Estimated by a model fitted to DFT

Task: estimate the estimated r²SCAN+rVV10 result for P6/mmm MgB2(10-11) on I-42m NiSi3P4(100) (remark: this method failed a lab check: work of separation).
Answer: work of separation 1.7 J/m²